Approximate values from a learned model for materials that may not exist:

[ML-r²SCAN+rVV10] C₁₈H₁₁BrCl₂V₂O in P1̄, No. 2: enthalpy of formation = -0.19 eV/atom
[ML-r2SCAN] CsErS₂ in P6₃/mmc, No. 194: enthalpy of formation = -2.16 eV/atom
[ML-r2SCAN] Ni4TiSb4 in Pc: enthalpy of formation = -0.29 eV/atom
[ML-r2SCAN] Ag₈Mo₃O₁₆W in R3, No. 146: enthalpy of formation = -1.31 eV/atom
[ML-r2SCAN] Ca₃Co₄DySr₄Y₈ in P3m1, No. 156: enthalpy of formation = 0.04 eV/atom
[ML-r2SCAN] Nb2SiB in P63/mmc: enthalpy of formation = -0.58 eV/atom
[ML-r2SCAN] GeSn₁₁Te₂₄ in P3̄m1, No. 164: enthalpy of formation = -0.16 eV/atom
[ML-PBEsol] NaNb6Se8 in R-3: enthalpy of formation = -0.93 eV/atom
[ML-HSE06+D3] Gd₂Se₅U in Pnma, No. 62: enthalpy of formation = -1.94 eV/atom
[ML-r²SCAN+rVV10] Bi₂CaCr₄Pb₃Pd₂Se₁₆ in R3, No. 146: enthalpy of formation = -0.66 eV/atom
[ML-r2SCAN] CuGe₂LaNi in P4/nmm, No. 129: enthalpy of formation = -0.67 eV/atom
[ML-r2SCAN] WMn6Rh2 in C2/m: enthalpy of formation = -0.13 eV/atom